formula; theory; remark; result
cubic Dy2O3 (110)/monoclinic Al2O3 (100) heterointerface; ML-r2SCAN+rVV10 with HSE06 band edges; 4f levels left out; VBO (Dy2O3 − Al2O3) 0.44 eV
F-43m ZnS(110) on Fm-3m Mg2Ge(110); ML-r2SCAN+rVV10 with HSE06 band edges; -; VBO (ZnS − Mg2Ge) -2.08 eV
Fm-3m BaS(100) on F-43m ZnSe(110); ML-r2SCAN+rVV10 with HSE06 band edges; -; VBO (BaS − ZnSe) -0.33 eV
rhombohedral ZrCl2 (0001)/cubic CaTe (100) heterointerface; ML-r2SCAN+rVV10 with HSE06 band edges; -; VBO (ZrCl2 − CaTe) 0.27 eV
cubic LiBr (100)/cubic KMnF3 (100) heterointerface; ML-r2SCAN+rVV10 with HSE06 band edges; -; VBO (LiBr − KMnF3) -0.03 eV
fluorite ThO2 (111)/cubic CaO (100) heterointerface; ML-r2SCAN+rVV10 with HSE06 band edges; -; VBO (ThO2 − CaO) -0.79 eV
zinc-blende AlSb (110)/orthorhombic Ca2Ga2O5 (010) heterointerface; ML-r2SCAN+rVV10 with HSE06 band edges; -; VBO (AlSb − Ca2Ga2O5) 2.87 eV
Fm-3m NaBr(100) on F-43m GaP(110); ML-r2SCAN+rVV10 with HSE06 band edges; -; VBO (NaBr − GaP) -1.96 eV
rhombohedral BaNiF6 (11-20)/rhombohedral CdCl2 (0001) heterointerface; ML-r2SCAN+rVV10 with HSE06 band edges; -; VBO (BaNiF6 − CdCl2) -1.79 eV
F-43m ZnSe(110) on Pbcm CaNb2O4(010); ML-r2SCAN+rVV10 with HSE06 band edges; -; VBO (ZnSe − CaNb2O4) -2.31 eV
tetragonal AlInAs2 (001) [zincblende (100)]/tetragonal ZrO2 (101) heterointerface; ML-r2SCAN+rVV10 with HSE06 band edges; -; VBO (AlInAs2 − ZrO2) 3.74 eV
rhombohedral KLaO2 (0001)/rock-salt NaI (100) heterointerface; ML-r2SCAN+rVV10 with HSE06 band edges; -; VBO (KLaO2 − NaI) 3.35 eV
Cmce Bi2TeO6(110) on F-43m BeSe(110); ML-r2SCAN+rVV10 with HSE06 band edges; -; VBO (Bi2TeO6 − BeSe) -1.92 eV
orthorhombic Zn2SnO4 (010) [spinel (110)]/rhombohedral CaCN2 (01-12) heterointerface; ML-r2SCAN+rVV10 with HSE06 band edges; -; VBO (Zn2SnO4 − CaCN2) -0.83 eV
Pa-3 SrN2O6(110) on F-43m InP(110); ML-r2SCAN+rVV10 with HSE06 band edges; -; VBO (SrN2O6 − InP) -4.06 eV
Pnma GdAlO3(001) on Fm-3m Cs2ZrCl6(110); ML-r2SCAN+rVV10 with HSE06 band edges; 4f levels left out; VBO (GdAlO3 − Cs2ZrCl6) 1.24 eV